ML-r2SCAN+rVV10 predicts that Au2NiAs2 (space group No. 2) has an elastic constant (C12) of 85 GPa.
ML-r2SCAN predicts that PdNiMn2N (space group No. 123) has an interband ε2 (0.5 eV) of 35.8.